Machine-learning estimates for materials that may not exist.

ML-r2SCAN run on Ba₃ZrNb₄O₁₅ [P4bm] finished: shear modulus = 68 GPa
ML-r2SCAN run on Fr₂Ni₃F₈ [C2/m] finished: shear modulus = 14.1 GPa
ML-r2SCAN run on Ba4GeSbAu6 [Fmmm] finished: shear modulus = 18.2 GPa
ML-r2SCAN run on CsNbTeO₆ [Imma] finished: shear modulus = 93 GPa